ML estimates for materials that may not exist

When monoclinic MgMnScS4 (C2/c) is calculated with ML-r2SCAN, the mean electron mass is 0.82 electron masses.

When the (001) facet of tetragonal ThSnO4 (I41/a) is calculated with ML-r2SCAN, the ionization potential is 6.88 eV.

We ran ML-r2SCAN on AuFe2O4F (P32) and found that its static permittivity is 15.6.

When Na(110)/YCrO3(100) is calculated with ML-r2SCAN+rVV10 with HSE06 band edges (remark: this method failed a lab check), the electron barrier is 1.54 eV.

When Ca on Y's site in Y2Se3 (Fddd) is calculated with ML-HSE06 (remark: further charges may be stable), the transition level above valence band (0/-1) is 0.07 eV.

When Hg0.0625Mg0.9375Se0.625Te0.375/ZnTe on InAs(110) is calculated with ML-HSE06 + spin-orbit coupling (remark: this method failed a lab check), the hole barrier from the first layer into the second is -0.98 eV.

When NiSi(001)/SrO(100), lattice match 2 is calculated with ML-r2SCAN+rVV10 with HSE06 band edges (remark: this method failed a lab check), the electron barrier is 1.02 eV.

We ran ML-r2SCAN with HSE06 band edges on c-BN(001) contacted by Gd3Si5 (remark: this method failed a lab check; 4f levels left out) and found that its electron barrier is 3.37 eV.

When amorphous Al41B37Ge14P8 oxide is calculated with ML-r2SCAN+rVV10 (remark: a learned potential made the glass), the density is 2.75 g/cm³.

When amorphous silicon aluminum oxynitride (Al/(Si+Al) = 0.32, N/(N+O) = 0.36) is calculated with ML-r2SCAN (remark: a learned potential made the glass), the formation energy is -2.21 eV/atom.

When an amorphous SiO2/HfO2 stack with an oxide layer whose cations are 50% rubidium and 50% germanium is calculated with ML-r2SCAN (remark: a learned potential made the glass; this method failed a lab check; the HfO2 is largely crystalline), the threshold shift is -1.126 V.

When amorphous Zr0.41Hf0.38Si0.21O2 is calculated with ML-r2SCAN+rVV10 (remark: a learned potential made the glass), the Young's modulus is 122 GPa.

When the (10-11) facet of rhombohedral Ni3Te2 (R32) is calculated with ML-RPBE, the adsorption energy of OOH by RPBE is 4.05 eV.

When N-terminated diamond(001) contacted by Sr is calculated with ML-r2SCAN with HSE06 band edges (remark: this method failed a lab check), the electron barrier is 3.26 eV.

We ran ML-r2SCAN+U on trigonal Ba2NiPtO6 (P-3) and found that its hole mass is 5.6 m_e.

When monolayer SnS on Ru(0001) is calculated with ML-r2SCAN+rVV10, the unrelaxed work of separation is 2.34 J/m².